Learned estimates of DFT results for real and hypothetical materials (not first-principles results)

ML-r2SCAN+U run on Lu2VO5 (P21/m), (001) face finished: ionisation energy = 4.53 eV
ML-DFT (r2SCAN) run on In5As3Te3 (P31m) finished: shear modulus = 19.9 GPa